Machine-learning estimates for materials that may not exist (not first-principles results):

Al$_{4}$Zn$_{2}$Si$_{5}$O$_{18}$ (space group Cccm, orthorhombic), (011) surface plane; ML-DFT-r2SCAN; adsorption energy of OOH by r2SCAN 3.69 eV
MoV$_{2}$Ti (space group Fm$\bar{3}$m, cubic), (111) surface plane; ML-RPBE; adsorption energy of CO by RPBE -2.58 eV
nickel oxide (space group R$\bar{3}$m, rhombohedral), (11$\bar{2}$3) surface plane; an ML model of the study of adsorption in HSE06 (starting from r2SCAN's structures); adsorption energy of O by HSE06 2.55 eV
Pb5P4O (space group R-3m), (0001) surface; ML-DFT-r2SCAN; adsorption energy of Cl by r2SCAN -0.61 eV
Hf$_{4}$SiC$_{3}$ (space group P6$_{3}$/mmc, hexagonal), (0001) surface plane; ML-DFT-r2SCAN; adsorption energy of H by r2SCAN -1.51 eV
Mg2Bi2O5 (space group Cmce), (110) surface; an ML model of the study of adsorption in HSE06 (starting from r2SCAN's structures); adsorption energy of S by HSE06 0.58 eV
TiAs$_{4}$ (space group P2$_{1}$/c, monoclinic), (100) surface plane; an ML model of the study of adsorption in HSE06+D4 (starting from r2SCAN+rVV10's structures); adsorption energy of CO by HSE06+D4 -0.51 eV
SnAl$_{2}$O$_{5}$ (space group Cmcm, orthorhombic), (110) surface plane; ML-DFT-r2SCAN; adsorption energy of H by r2SCAN 0.05 eV
NiCo$_{3}$P$_{2}$ (space group Pmc2$_{1}$, orthorhombic), (110) surface plane; ML-RPBE; adsorption energy of Cl by RPBE -1.04 eV
Er2Pd9Ga3 (space group Cmcm), (010) surface; an ML model of the study of adsorption in HSE06 (starting from r2SCAN's structures); adsorption energy of CO by HSE06 -1.07 eV
SbHg$_{2}$Ge (space group P4/mmm, tetragonal), (100) surface plane; an ML model of the study of adsorption in HSE06 (starting from r2SCAN's structures); adsorption energy of H by HSE06 0.24 eV
distrontium ruthenate (space group I4/mmm, tetragonal), (001) surface plane; an ML model of the study of adsorption in HSE06+D4 (starting from r2SCAN's structures); adsorption energy of NH3 by HSE06+D4 -0.89 eV